Machine-learning estimates, not calculations

ML-predicted HSE06 predicts that a single As atom replacing Hf directly beside C substituting for O in monoclinic HfO2 has a binding energy (attraction positive) for As_Hf(+1) + C_O(+2) → As_Hf–C_O(+3) of 2.84 eV.